Rough figures, taken from calculations and perturbed at random.

Going by approximate hybrid DFT (HSE06), the E(+1/0) - E_VBM for the complex formed by Se on a lattice site and an interstitial Ni atom (Se_Si–Ni_i) in diamond cubic Si (Fd-3m) should be 0.05 eV.
For O on N's site next to Y on Al's site in wurtzite AlN (P63mc), the E(+1/-1) - E_VBM at the approximate hybrid DFT (HSE06) level of theory is about 4.9 eV.
Going by approximate hybrid DFT (HSE06), the E(0/-1) - E_VBM for Mg on Al's site in α-Al2O3 (R-3c) should be 1.1 eV.
Entry for the complex formed by an Al dopant on a Zr site and a Sc dopant on a Hf site (Al_Zr–Sc_Hf) in HfZrO4 (Pc, alloy in an ordered configuration) (remark: Al_Zr–Sc_Hf(+2) can rearrange into a lower defect; the host may rearrange around Al_Zr–Sc_Hf(+2); the host may rearrange around Al_Zr–Sc_Hf(0); Al_Zr–Sc_Hf can rearrange into a lower defect): approximate DFT (r2SCAN) E(+2/0) - E_VBM = 0.01 eV.
